Surrogate-model predictions

ML-predicted r2SCAN+rVV10 gives a Mo5Ge3(110)/trititanium aluminide (10-10) junction a work of separation of 4.09 J/m².

ML-predicted r2SCAN+rVV10 gives a Hf2Te(001)/titanium trialuminide (112) junction a work of separation of 1.63 J/m².

ML-predicted r2SCAN+rVV10 gives an yttrium hexaboride (111)/BaCu2O2(100) junction (remark: this method failed a lab check: work of separation) a work of separation of 1.27 J/m².

ML-predicted r2SCAN+rVV10 predicts that a thallium indium disulfide (10-12)/thallium bromide (110) junction has a work of separation of 0.43 J/m².

ML-predicted r2SCAN+rVV10 predicts that a copper germanium telluride (010)/BiAlO3(11-20) junction (remark: this method failed a lab check: work of separation) has a work of separation of 0.66 J/m².

ML-predicted r2SCAN+rVV10 gives a rhombohedral lanthanum aluminate (10-14)/strontium pyroborate (001) junction a work of separation of 1.41 J/m².

ML-predicted r2SCAN+rVV10 gives AgMg(110)/potassium bromide (001) (remark: this method failed a lab check: a work of adhesion's change between two substrates) a work of separation of 0.35 J/m².

ML-predicted r2SCAN+rVV10 predicts that a calcium zirconate (010)/lanthanum indate (100) junction has a work of separation of 1.28 J/m².

ML-predicted r2SCAN+rVV10 gives a niobium diselenide (0001)/Ta2GaC(0001) junction a work of separation of 2.41 J/m².

ML-predicted r2SCAN+rVV10 predicts that a HoMg(110)/magnesium iodide (0001) junction (remark: this method failed a lab check: work of separation) has a work of separation of 0.4 J/m².

ML-predicted r2SCAN+rVV10 predicts that a lanthanum gallate (110)/chromia(01-12) junction has a work of separation of 1.92 J/m².

ML-predicted r2SCAN+rVV10 gives a tantalum nitride (10-10) (P-62m)/ferroelectric orthorhombic hafnium oxide (110) junction (remark: this method failed a lab check: work of separation) a work of separation of 3.56 J/m².

ML-predicted r2SCAN+rVV10 gives an yttrium dihydride (110)/LaMg2(110) junction a work of separation of 1.85 J/m².

ML-predicted r2SCAN+rVV10 predicts that a SrIn2P2(0001)/Sr3SiO(100) junction has a work of separation of 1.37 J/m².

ML-predicted r2SCAN+rVV10 gives Pmmn Cu3Ge(001) on P63/mmc Mg(10-10) a work of separation of 1.91 J/m².

ML-predicted r2SCAN+rVV10 predicts that a cobalt monosilicide (110)/aluminum tantalate (010) junction (remark: this method failed a lab check: work of separation) has a work of separation of 1.07 J/m².

ML-predicted r2SCAN+rVV10 predicts that an aluminum phosphide (110)/lithium iodide (100) junction has a work of separation of 0.33 J/m².

ML-predicted r2SCAN+rVV10 predicts that Fm-3m Co(100) on Fm-3m Au(111) has a work of separation of 3.29 J/m².

ML-predicted r2SCAN+rVV10 gives a Mo3Te4(10-11)/cubic carbon(100) junction (remark: this method failed a lab check: work of separation) a work of separation of 1.17 J/m².

ML-predicted r2SCAN+rVV10 gives P4/nmm ZrSiS(001) on P4/nmm AcOCl(001) (remark: this method failed a lab check: work of separation) a work of separation of 0.32 J/m².

ML-predicted r2SCAN+rVV10 gives a fcc cobalt(111)/hexagonal silicon nitride (10-10) junction (remark: this method failed a lab check: work of separation) a work of separation of 2.43 J/m².

ML-predicted r2SCAN+rVV10 predicts that a tungsten disilicide (110)/TiIr3(110) junction has a work of separation of 5.17 J/m².

ML-predicted r2SCAN+rVV10 predicts that a Bi12GeO20(100)/tin telluride (100) junction has a work of separation of 0.62 J/m².

ML-predicted r2SCAN+rVV10 gives a rhodium(111)/YPt2(111) junction a work of separation of 4.3 J/m².

ML-predicted r2SCAN+rVV10 predicts that a LaCuO3(10-14)/Ti2AlC(0001) junction has a work of separation of 7.48 J/m².

ML-predicted r2SCAN+rVV10 gives Pnma PdSi(011) on Fd-3m LaRu2(100) a work of separation of 3.33 J/m².

ML-predicted r2SCAN+rVV10 predicts that a thallium(10-10)/Mo3B2(100) junction has a work of separation of 2.04 J/m².

ML-predicted r2SCAN+rVV10 predicts that a scandium oxysulfide (0001)/MgPSe3(0001) junction has a work of separation of 0.42 J/m².

ML-predicted r2SCAN+rVV10 gives an Y6WO12(10-11)/calcium chloride (010) junction a work of separation of 1.05 J/m².

ML-predicted r2SCAN+rVV10 predicts that R-3m RbTbSe2(0001) on Fm-3m Na2Se(111) has a work of separation of 0.46 J/m².

ML-predicted r2SCAN+rVV10 gives Fm-3m Al(110) on P43212 Cu2S(101) (remark: this method failed a lab check: work of separation) a work of separation of 1.43 J/m².

ML-predicted r2SCAN+rVV10 gives yttrium(0001)/osmium dioxide (101) (remark: this method has passed no lab check, and failed one on pairs that react) a work of separation of 4.68 J/m².